Values estimated by a neural network for materials that may not exist

ML-r²SCAN+rVV10 predicts that the NbC(100)/single-layer WSi<sub>2</sub>N<sub>4</sub> junction has an unrelaxed W<sub>sep</sub> of 0.43 J m⁻².